Output of a DFT surrogate (not calculations)

ML-DFT-r2SCAN run on a-Mg₁₇Si₁₄.₂B₉.₃O₅₉.₄ (remark: a learned potential made the glass) finished: static dielectric constant = 6.35
ML-DFT-r2SCAN run on a-IGO (In:Ga = 75:25) (remark: a learned potential made the glass) finished: static dielectric constant = 15.2